Machine-learning estimates for known or invented materials (not first-principles results).

ML-DFT (r2SCAN) predicts that the Cr$_{3}$Mn–ZrO$_{2}$ interface, interfacial oxygen 7 nm⁻² (remark: a learned potential made the glass) has a unrelaxed work of separation of 2.85 J/m².
ML-DFT-LDA gives Zr5GaBi in P21/m a bulk modulus of 112 GPa.
ML-DFT (r2SCAN) predicts that VAg2Au8 in C2/m has a plasma frequency of 3.50 eV.
ML-DFT (r2SCAN) predicts that RuGe$_{39}$C$_{40}$ in Cm has a shear modulus of 147 GPa.
ML-r2SCAN with hybrid band edges predicts that a film of Ti$_{0.6}$Ga$_{0.4}$O$_{1.8}$ on 4H-SiC (remark: a learned potential made the glass; this method failed a lab check) has an electron barrier of -0.07 eV.
ML-hybrid DFT (HSE06) predicts that a-GaAsSeS (atomic ratio Ga:As:Se:S = 7:34:16:43) (remark: a learned potential made the glass) has a predicted gap without tail states of 2.32 eV.
ML-DFT (r2SCAN) predicts that the C$_{5}$H$_{5}$CuN$_{4}$ (1 0 1) surface in P$\bar{1}$ has a surface energy of 0.12 J/m².
ML-r2SCAN+rVV10 predicts that amorphous La71Zr16Si13 oxide (remark: a learned potential made the glass) has a density of 5.79 g/cm³.
ML-r2SCAN with HSE06's shift gives amorphous Se70Ta30 oxynitride with 11% N (remark: a learned potential made the glass; this method failed a lab check) a predicted Tauc gap of 3.83 eV.
ML-DFT (r2SCAN) predicts that the (041) surface of Co2BeB2 in Cmmm has a work function of 5.06 eV.
ML-r2SCAN+rVV10 predicts that amorphous In70W18Te12 oxide (remark: a learned potential made the glass) has a Young's modulus of 82 GPa.
ML-r2SCAN+rVV10 with HSE06 band edges gives Pnma Cr3C2(001) on F-43m InAs(100) (remark: this method failed a lab check) an electron barrier of -0.12 eV.
ML-r2SCAN+rVV10 with HSE06 band edges gives Fd-3m LaRh2(110) on P63/mmc BN(0001) (remark: this method failed a lab check) an electron barrier of 1.94 eV.
ML-DFT (r2SCAN) gives Y2Ga4RhZr in Amm2 a bulk modulus of 102 GPa.
ML-DFT (r2SCAN) gives the GaAl$_{4}$N$_{5}$ (1 0 0) surface in I$\bar{4}$m2 an ionization potential of 5.68 eV.
ML-DFT (PBEsol) predicts that Ta3In2SiSeS5 in P4/mmm has a resistivity at 300 K of 51 μΩ cm.
ML-RPBE predicts that the Li$_{4}$IrO$_{4}$ (1 3 0) surface in I4/m has an adsorption energy of OH by RPBE of 0.60 eV.
ML-DFT (r2SCAN) gives the neutral Ta vacancy (V$_\text{Ta}$) in lutetium tantalate in C2/m (at the Ta-rich extreme) a formation energy of 15.55 eV.
ML-DFT (r2SCAN) gives Y2Si9B36C in Cm a hole mass of 0.81 m_e.
ML-r2SCAN+U predicts that Rb$_{2}$SrY$_{3}$O$_{12}$ in P$\bar{1}$ has a predicted band gap of 2.39 eV.
ML-r2SCAN, quasi-harmonic to first order gives Pd(BF$_{4}$)F in P4/n a mean linear thermal expansion at 300 K by r2SCAN of 17.7 10⁻⁶/K.
ML-HSE06 + spin-orbit coupling predicts that In0.8125Ga0.1875As/In0.5625Al0.4375As on Hg0.1875Cd0.8125S(110) (remark: this method failed a lab check) has a hole barrier from the first layer into the second of 0.33 eV.
an ML model of the study of adsorption in HSE06 (starting from r2SCAN+rVV10's structures) predicts that the As$_{2}$Ru$_{3}$Si (11$\bar{2}$0) surface in P$\bar{3}$m1 has an adsorption energy of O by HSE06 of 0.37 eV.
ML-DFT (r2SCAN) predicts that Cu2Ag4IrOs2O12 in P4122 has a predicted band gap of 0.00 eV.
ML-hybrid DFT (HSE06) gives N on S's site in Hf2TiS6 in C2/m (remark: further charges may be stable) a transition level above valence band (0/-1) of 0.00 eV.
ML-HSEsol predicts that Ba$_{2}$MgS$_{2}$F$_{2}$ in C2/m has a static dielectric constant of 11.9.
an ML model of the study of adsorption in HSE06+D4 (starting from r2SCAN's structures) gives the La$_{3}$Cu$_{3}$Si (1 0 $\bar{1}$) surface in C2/m an adsorption energy of OH by HSE06+D4 of -2.28 eV.
ML-DFT (r2SCAN) gives the O-terminated diamond(001)–IrSn$_{2}$ interface an interface energy of -1.09 J/m².
ML-HSEsol predicts that YZn$_{3}$Sb$_{3}$ in R$\bar{3}$ has a predicted band gap of 0.39 eV.
ML-HSE06 + spin-orbit coupling gives InAs0.9375Sb0.0625/AlAs0.0625Sb0.9375 on InP(001) (remark: this method failed a lab check) a hole barrier from the first layer into the second of -0.17 eV.
ML-r2SCAN+rVV10 predicts that a-Hf$_{11}$Mg$_{9.9}$Zr$_{8.7}$Al$_{8.4}$O$_{62}$ (remark: a learned potential made the glass) has a formation energy of -3.45 eV/atom.
ML-DFT (r2SCAN) gives C$_{8}$N$_{7}$ in Fm$\bar{3}$m a shear modulus of 16.9 GPa.